Estimates, from a fitted model

Columns: ML-estimated linear thermal expansivity [10⁻⁶/K]; ML-estimated T_m [K]
rhombohedral As₀.₉₅Ge₀.₀₅ (R-3m, #166) 16, 816
zinc metagermanate 8, 1595
AlS₆Y₃ 11, 1692
Sb(OF₃)₂ 29, 323
NiS4SnSr 14, 1266
As₆Cu₉Lu₂O₂₇ 7.2, 1408
CuAuS₂ 12, 963
Zr₆AlC₄ 7.6, 2683
CoMo2O2(PO4)2 7.8, 1303
europium monosilicide 14, 1597
Sr0.853Ca0.147SiO3 (Pnma) 11, 1816
Ti₃SiSn₂ 11, 1664
Cd0.4Mg0.6 26, 761
LiAl₁₂ 20, 888
TiC₀.₁₃N₀.₈₇ 9, 3080
CoI3 (P63/mcm) 29, 578
CaPb₃Ti₃.₇Fe₀.₃O₁₂ 7.5, 1421
Li₀.₁₄Mg₀.₈₆ 28, 810
monoclinic Ca₃V₃N₇ (P2/c, #13) 10, 1775
neodymium digermanate 8, 1739
Ir3Al2 9, 2052
Sr₃Co₂WO₉ 11, 1951
Pt0.34Rh0.66 8, 2110
cubic CaCu₃Ti₃.₉Fe₀.₁O₁₂ (Im-3, #204) 9, 1808